A fitted model's guesses for real and hypothetical materials

[ML-r2SCAN+U, with HSE06's ε∞] Ra4SrCaNi2O8 (P4/nmm, no. 129): static ε_r = 23.3
[ML-r2SCAN and HSE06] Ba2MgIrO6 (I4/m, no. 87): static ε_r = 19.3
[ML-DFT (r2SCAN)] GaI (gallium(I) iodide) (Immm, no. 71): static ε_r = 36.9
[ML-HSEsol] Lu2Al14Si7Te10 (I-42d, no. 122): static ε_r = 11.9
[ML-DFT (r2SCAN)] ErLa2O4Br (P4/mmm): static ε_r = 18.4
[ML-r2SCAN, with HSE06's ε∞] Sr3FeWO7 (P-1, no. 2): static ε_r = 24.7
[ML-r2SCAN and r2SCAN+rVV10] Ho2Se3 (diholmium triselenide) (C2/m, no. 12): static ε_r = 16.5
[ML-r2SCAN+rVV10 and HSE06] CuTa2F12 (P-1): static ε_r = 5.50